Properties predicted by machine learning for materials that may not exist (not simulated directly)

With ML-r2SCAN+rVV10, we obtain for the Na(110) (Im3̄m)/Pd₂Si(0001) (P6̄2m) interface, lattice match 3 (remark: this method failed a lab check) an ideal work of separation of 1.5 J/m².
Calculations on the V₂C(010) (Pbcn)/Ti₂AlC(0001) (P6₃/mmc) interface with ML-r2SCAN+rVV10 (remark: this method failed a lab check) yield an ideal work of separation of 4.6 J/m².
With ML-r2SCAN+rVV10, we obtain for the KLaO₂(101̄4) (R3̄m)/Y₃Al₅O₁₂(100) (Ia3̄d) interface (remark: this method failed a lab check) an ideal work of separation of 1.5 J/m².
With ML-r2SCAN+rVV10, we obtain for the Bi₄Si₃O₁₂(100) (I4̄3d)/ZnGeO₃(0001) (R3̄) interface (remark: this method failed a lab check) an ideal work of separation of 0.7 J/m².
With ML-r2SCAN+rVV10, we obtain for the NaF(100) (Fm3̄m)/InSe(0001) (R3m) interface (remark: this method failed a lab check) an ideal work of separation of 0.2 J/m².
Calculations on the CdSe(110) (F4̄3m)/TiO₂(112) (I4₁/amd) interface with ML-r2SCAN+rVV10 (remark: this method failed a lab check) yield an ideal work of separation of 0.4 J/m².
Calculations on the Si₃Ge(112) (P4̄m2) [diamond structure (110)]/YScO₃(100) (Pnma) interface, lattice match 2 with ML-r2SCAN+rVV10 (remark: this method failed a lab check) yield an ideal work of separation of 1.9 J/m².
With ML-r2SCAN+rVV10, we obtain for the Ho(0001) (P6₃/mmc)/CsSmS₂(0001) (R3̄m) interface (remark: this method failed a lab check) an ideal work of separation of 0.1 J/m².
With ML-r2SCAN+rVV10, we obtain for the MgAl₂O₄(110) (Fd3̄m)/Cs₂S(100) (Pnma) interface (remark: this method failed a lab check) an ideal work of separation of 0.7 J/m².
With ML-r2SCAN+rVV10, we obtain for the CuI(112̄0) (P6₃mc)/Rb₂TeCl₆(111) (Fm3̄m) interface (remark: this method failed a lab check) an ideal work of separation of 0.2 J/m².
Calculations on P6/mmm ThNi2(0001) on I4/mcm W5Si3(110), fit 3 with ML-r2SCAN+rVV10 (remark: this method failed a lab check) yield an ideal work of separation of 4.7 J/m².
Calculations on the In(001) (I4/mmm)/GeTe(111) (Fm3̄m) interface with ML-r2SCAN+rVV10 (remark: this method failed a lab check) yield an ideal work of separation of 0.7 J/m².